Output of a DFT surrogate for materials that may not exist (not simulated directly)

When the Na6Pd7(0001) surface in R-3m, #166 is calculated with ML-RPBE, the oxygen adsorption energy calculated with the RPBE functional is 0.50 eV.
When the Au5Cs6GaHg3Sb3(10-11) surface in R-3, #148 is calculated with ML-DFT (r2SCAN), the S adsorption energy (r2SCAN) is -0.99 eV.
When the Mn8Ru3Ta(11-20) surface in P3m1, #156 is calculated with an ML model of the study of adsorption in HSE06 (starting from r²SCAN's structures), the ΔE_ads(OH) at the HSE06 level is -1.41 eV.
When the (001) surface of Ga2Fe7IrS2 in C2/m is calculated with ML-RPBE, the hydrogen adsorption energy calculated with the RPBE functional is -0.11 eV.
When the Al2CrPd(012) surface in Pmm2, #25 is calculated with an ML model of the study of adsorption in HSE06 (starting from r²SCAN's structures), the ΔE_ads(CO) at the HSE06 level is -1.35 eV.
When the Rh2ScSi(100) surface in Cm, #8 is calculated with ML-RPBE, the carbon adsorption energy calculated with the RPBE functional is 2.39 eV.
When the (40-1) surface of Sr4Hf5O15 in C2/m is calculated with an ML model of the study of adsorption in HSE06 (starting from r²SCAN's structures), the ΔE_ads(CO) at the HSE06 level is -0.87 eV.
We ran ML-RPBE on the Al4BaCo(301) surface in Pmma, #51 and found that its adsorption energy of CO calculated with the RPBE functional is -1.67 eV.
When the (201) surface of Li2GdSi2 in P4/mbm is calculated with ML-RPBE, the hydrogen adsorption energy calculated with the RPBE functional is -0.53 eV.
We ran ML-RPBE on the (100) surface of F4As5S4 in F-43m and found that its oxygen adsorption energy calculated with the RPBE functional is 1.26 eV.
When the Cu3Pd4Tb2(001) surface in Cmce, #64 is calculated with ML-BEEF-vdW, on RPBE's structures, the adsorption energy ΔE_H calculated with the BEEF-vdW functional is -0.51 eV.
When the (001) surface of Mg2HfTi2 in I4/mmm is calculated with ML-RPBE, the hydrogen adsorption energy calculated with the RPBE functional is -0.04 eV.
When the (10-14) surface of MgZr(BO3)2 in R-3 is calculated with an ML model of the study of adsorption in HSE06 (starting from r²SCAN's structures), the ΔE_ads(OH) at the HSE06 level is 1.92 eV.
When the (121) surface of Zn6Cd7Hg2Te15 in P212121 is calculated with an ML model of the study of adsorption in HSE06 (starting from r²SCAN's structures), the S adsorption energy (HSE06) is 0.57 eV.
We ran ML-BEEF-vdW, on RPBE's structures on the Cu4LuY(100) surface in F-43m, #216 and found that its adsorption energy ΔE_C calculated with the BEEF-vdW functional is 2.11 eV.
When the CuGe3Sr(100) surface in I4mm, #107 is calculated with ML-RPBE, the nitrogen adsorption energy calculated with the RPBE functional is 0.43 eV.